crystal	symmetry	system	theory	remark	result
Bi2NiO4	C2/m	-	ML-r²SCAN	without LO-TO splitting	ω<sub>max</sub>(Γ) 560 cm-1
bilayer ZrTeSe4	-	-	ML-r2SCAN+rVV10	this method failed a lab check	work of separation W<sub>sep</sub> 0.27 J/m^2
GaAsSb (Sb fraction 0.8125)/GaAsSb (Sb fraction 0.875) interface grown on AlSb(001)	-	-	ML-HSE06 with spin–orbit coupling	this method failed a lab check	conduction band offset (second layer relative to the first layer) 0.1 eV
CrB<sub>6</sub>O<sub>12</sub>	R-3, rhombohedral	v<sub>B</sub> migration, ion charge: 2, path: the easiest	ML-HSE06 on a learned potential's paths	-	migration barrier E<sub>m</sub> 1.5 eV